Estimates, from a fitted model

# ML-estimated band gap [electron-volts]; ML-estimated Debye temperature [K]; ML-estimated thermal conductivity [W m⁻¹ K⁻¹]; ML-estimated enthalpy of formation [eV/atom]; ML-estimated volume per atom [Å^3]
Cu3AsS3Se | 1.11 300 2.13 -0.22 19.08
TlCl3 (R-3) | 3.34 120 0.79 -0.81 28.5
Cs2Sn0.91In0.1I5.9 | 1.21 98 0.391 -1.07 44.5
V0.2Cd2BiP0.8O6 | 3.19 310 1.30 -1.79 13.64
InAsO3 | 3.49 290 4.01 -1.63 14.57
Sr3Mn0.5Cr0.5H0.22N3 | 0.65 320 1.98 -0.93 18.20
LiVCl2O8 | 3.25 300 1.56 -0.76 13.73
Sb0.85Bi0.15Cl3 | 3.44 150 0.489 -0.96 29.2
CuMn(CAl)4 | 1.19 600 9.1 -0.18 11.04
AlBr6Cs2Na | 5.40 140 0.409 -1.88 34.2
SnAs0.75P0.25S | 1.14 220 1.05 -0.32 24.0
BaSrC2O6 | 6.34 350 1.25 -2.53 13.92
K2Te3Se4 | 1.34 160 0.76 -0.52 32.4
Ag1.8Li0.2Te | 0.47 140 0.229 -0.22 23.3
CsAlSe2O6 | 5.38 300 1.70 -1.83 16.03
BaGaO2I | 4.19 210 1.66 -2.38 23.4
MgSnP2 | 1.92 350 7.8 -0.42 24.7
GePt3O5 | 1.57 350 17.3 -0.89 11.57
Li5Al3F14 | 12.13 560 5.1 -3.64 10.11
Co2PHO5 | 4.00 430 3.37 -1.81 10.99
CsMgSb | 1.02 180 2.25 -0.69 36.0
CsPb0.64Sn0.36I3 | 1.38 110 0.268 -1.06 46.5
Mg5B0.75Tl2.25O9F | 2.94 420 2.87 -2.35 11.48
Bi0.33Sb1.67Te4Pb | 0.22 160 0.86 -0.20 32.3